* lithium strontium manganese nitride (Li<sub>3</sub>SrMnN<sub>3</sub>) [R-3], native nitrogen interstitial: ML-r2SCAN with HSE06 band edges (remark: further charges may be stable) (+1/0) charge transition level above the VBM 0.8 eV
* strontium phosphide (SrP<sub>2</sub>) [P2<sub>1</sub>/c], nitrogen on the phosphorus site: ML-HSE06 (remark: further charges may be stable) (+1/0) charge transition level above the VBM 0.0 eV
* nickel sulfide (NiS<sub>2</sub>) [Pnnm], fluorine on the sulfur site: ML-r2SCAN with HSE06 band edges (remark: further charges may be stable) (+1/0) charge transition level above the VBM 0.4 eV
* indium gallium phosphide (InGa<sub>2</sub>P<sub>3</sub>) [Cc], lithium on the gallium site: ML-HSE06 (remark: further charges may be stable) (+1/0) charge transition level above the VBM 0.2 eV